the Ni (001)–Zr-ended orthorhombic perovskite-type CaZrO3 (010) interface was studied in ML-r2SCAN+rVV10 with HSE06 band edges, where its electron barrier equals 2.39 eV.